Neural-network predictions for real and hypothetical materials:

Crystal & Symmetry & Functional & gap to the next-higher conduction band in the same spin channel [eV] \\
\hline
Cs$_{2}$In$_{3}$Cu$_{3}$PtBr$_{4}$F$_{20}$ & P-1, triclinic & ML-r2SCAN+rVV10 & 0.08 \\
CaVO(PO$_{4}$) & Pnma, orthorhombic & ML-r2SCAN+U & 0.01 \\
FeAgMo$_{4}$Se$_{2}$O$_{14}$ & P-1, triclinic & ML-r2SCAN+U & 0.06 \\
Ga2Sc2US6 & C2/m & ML-r2SCAN+rVV10 & 0.07 \\
Ba$_{2}$Ni$_{4}$O$_{9}$ & C222$_{1}$, orthorhombic & ML-r2SCAN & 0.01 \\
SrFeMoO4F & P21/m & ML-r2SCAN+U & 0.01 \\
K$_{3}$CrMo$_{2}$F$_{12}$ & P-1, triclinic & ML-r2SCAN+U & 0.16 \\
BaMo$_{2}$F$_{8}$ & Immm, orthorhombic & ML-r2SCAN+U & 0.16 \\
Li4AgVI8 & Cmmm & ML-r2SCAN+U+rVV10 & 1.37 \\
Li$_{3}$GdB$_{2}$W$_{2}$O$_{12}$ & C2/c, monoclinic & ML-r2SCAN & 0.01 \\
Fr$_{4}$MnGe$_{2}$I$_{12}$ & I4mm, tetragonal & ML-r2SCAN+U+rVV10 & 0.31 \\
Sc5Os2O12 & C2/m & ML-r2SCAN & 0.10 \\
Cs$_{2}$Cd$_{2}$IrO$_{6}$ & C2/m, monoclinic & ML-r2SCAN & 0.11 \\
Li4MoO5 & I4 & ML-r2SCAN+U & 0.08 \\
KNi2Se3 & R-3m & ML-r2SCAN & 0.20 \\
RbAlCoBr6 & P-1 & ML-r2SCAN+U+rVV10 & 0.19 \\
C6H12CaMnO12 & C2/c & ML-r2SCAN+U+rVV10 & 0.02 \\
V$_{3}$SBr$_{4}$F$_{3}$ & Cm, monoclinic & ML-r2SCAN+U+rVV10 & 0.09 \\
MnTaP2O7 & C2 & ML-r2SCAN+U & 0.18 \\
MgMn$_{2}$Nb$_{12}$Co$_{3}$O$_{36}$ & C2/c, monoclinic & ML-r2SCAN+U & 0.01 \\
K2TlCrBiF10 & P-1 & ML-r2SCAN & 0.45 \\
C$_{20}$H$_{20}$La$_{6}$NiO$_{10}$ & P-1, triclinic & ML-r2SCAN+rVV10 & 0.10 \\
Sr2LaRuO6 & P21/c & ML-r2SCAN & 0.17 \\
Y2CoAlO6 & P21/c & ML-r2SCAN+U & 0.00 \\
Sr2CuF6 & Cmce & ML-r2SCAN & 0.01 \\
C$_{36}$H$_{28}$GdN$_{2}$O$_{2}$ & P-1, triclinic & ML-r2SCAN+rVV10 & 0.18 \\
Ca2SmCu2LuO7 & Ima2, orthorhombic & ML-r2SCAN & 0.00 \\
Ca$_{2}$CuF$_{8}$ & C2/m, monoclinic & ML-r2SCAN & 0.65 \\
ordered K$_{0.5}$Na$_{0.5}$FeCl$_{4}$ & P1, triclinic & ML-r2SCAN+U+rVV10 & 0.01 \\
Sc$_{2}$Cr$_{3}$Co$_{5}$H$_{10}$O$_{20}$ & C2/c, monoclinic & ML-r2SCAN+U & 0.01 \\
YPMoO$_{6}$ & P4$_{2}$nm, tetragonal & ML-r2SCAN+U & 0.01 \\
Rb$_{2}$U$_{3}$WSe$_{12}$ & P2$_{1}$, monoclinic & ML-r2SCAN+U & 0.00 \\